# Learned estimates of DFT results (not simulated directly)

AgCaSeF (P4/nmm) by ML-r²SCAN → second-order elastic constant C66 32.3 GPa
SnZn2Ca5 (I4/mcm) by ML-r²SCAN → second-order elastic constant C66 22.4 GPa
Ni3MnSc4Se10 (P1) by ML-r²SCAN → second-order elastic constant C66 32.8 GPa
Na2RhSbS4 (P-1) by ML-r²SCAN → second-order elastic constant C66 23.3 GPa
Ag2NiBa3 (P4/mmm) by ML-r²SCAN → second-order elastic constant C66 13.0 GPa
VTiTbN4 (P4/nmm) by ML-r²SCAN → second-order elastic constant C66 121.1 GPa
ZnRhMg2 (P-1) by ML-r²SCAN → second-order elastic constant C66 50.4 GPa
SrNdCuSe3 (Pnma) by ML-r²SCAN+rVV10 → second-order elastic constant C66 37.4 GPa
Co8Mg3CaSi8 (I4/mmm) by ML-r²SCAN → second-order elastic constant C66 101.6 GPa
ZnIrAgFe (I-4m2) by ML-r²SCAN → second-order elastic constant C66 70.1 GPa
La4Sb3As (Cmmm) by ML-r²SCAN+rVV10 → second-order elastic constant C66 25.2 GPa
BaMgO2 (Cmme) by ML-r²SCAN → second-order elastic constant C66 42.4 GPa
Ga2CuV (I-4m2) by ML-r²SCAN → second-order elastic constant C66 107.2 GPa
Mg5In3 (Fmmm) by ML-r²SCAN → second-order elastic constant C66 20.9 GPa
Co3FeSr8Si8 (C2/m) by ML-r²SCAN → second-order elastic constant C66 35.4 GPa
Mg4Al5Zn15Ru24 (Immm) by ML-r²SCAN → second-order elastic constant C66 93.1 GPa